Formula & Symmetry & Case & Functional & Result \\
\hline
Ba$_2$ScIn$_3$Sn$_4$ & P$\bar{4}$m2, #115 & - & ML-DFT-r2SCAN & imaginary part of the interband dielectric function at 1 eV 21.5 \\
YMg$_2$Ru & Immm, #71 & - & ML-DFT-r2SCAN & worst-axis resistivity scaling figure of merit ρ$_0$ × λ 20.1 ×10⁻¹⁶ Ω m² \\
Nb$_4$Mo$_4$WO$_{24}$ & R3, #146 & at 300 kelvin & ML-DFT-r2SCAN & volumetric heat capacity at constant volume 2.02 MJ/(m³ K) \\
Li2MgSiS4 & Pmn21 & - & ML-r2SCAN+rVV10 and r2SCAN & ΣI_IR 3219 km/mol \\